Crystal & Symmetry & System & Theory & Remark & Result \\
\hline
Y6MoO12 & R-3 & interstitial H & ML-DD-RSH-CAM & further charges may be stable & (+1/0) donor level above the valence band 3.32 eV \\
Mg$_3$Sb$_4$O & P2$_1$/c & (010) surface plane, from the bulk band edges & ML-r²SCAN+rVV10 & - & IP 4.46 eV \\
amorphous B$_{0.9}$Nb$_{0.1}$O$_{1.6}$/GaN heterojunction & - & - & ML-r²SCAN with hybrid band edges & a learned potential made the glass; this method failed a lab check & electron tunneling barrier 2.73 eV \\
TaMo3 & Immm & - & ML-r²SCAN, quasi-harmonic to first order & - & mean linear thermal expansion coefficient at 300 K from r2SCAN 5.2 ppm/°C \\